These calculated values have been blurred a little, so none is exact.

Question: For B in place of Ge or Si at the interface of Si0.5Ge0.5 on Ge(001) (0.78×10¹⁴ per cm²) (remark: the alloy is an ordered stand-in), what is the E_seg (from bulk Ge) in approximate DFT (r2SCAN)? Answer: 0.01 eV.
Within the approximate DFT (r2SCAN) approximation, the energy of segregation to the interface from within AlAs for Al- or Ga-site Sn at the AlAs-on-GaAs(001) interface (1.56 × 10¹⁴ atoms per square centimeter) takes the value about 0.0 eV.
Entry for indium occupying germanium or silicon sites at the interface of silicon grown on (001)-oriented Si0.75Ge0.25 (0.83 × 10¹⁴ atoms per square centimeter) (remark: the alloy is an ordered stand-in): approximate DFT (r2SCAN) energy of segregation to the interface from within Si0.75Ge0.25 = about 0.07 eV.
The table lists the approximate hybrid DFT (HSE06) energy of segregation to the interface from within In0.5Al0.5As for Al- or In-site Ge at the In0.5Al0.5As-on-InP(001) interface (1.43 × 10¹⁴ atoms per square centimeter) as about 0.0 eV.
Approximate hybrid DFT (HSE06) energy of segregation to the interface from within Si0.75Ge0.25 for beryllium occupying germanium or silicon sites at the interface of silicon grown on (001)-oriented Si0.75Ge0.25 (1.66 × 10¹⁴ atoms per square centimeter) (remark: the alloy is an ordered stand-in): about 0.0 eV.
For interstitial bromine at the interface of GaP grown on (001)-oriented silicon (0.84 × 10¹⁴ atoms per square centimeter), the energy of segregation to the interface from within GaP at the approximate DFT (r2SCAN) level of theory is about -0.3 eV.
Approximate hybrid DFT (HSE06) predicts the energy of segregation to the interface from within AlAs for Al- or Ga-site Sc at the AlAs-on-GaAs(001) interface (1.56 × 10¹⁴ atoms per square centimeter) to be 0.01 eV.
The value we adopt for the approximate hybrid DFT (HSE06) E_seg (from bulk Si) of O as an interstitial at the interface of Si0.5Ge0.5 on Si(111) (1.95×10¹⁴ per cm²) (remark: the alloy is an ordered stand-in) is about -0.29 eV.
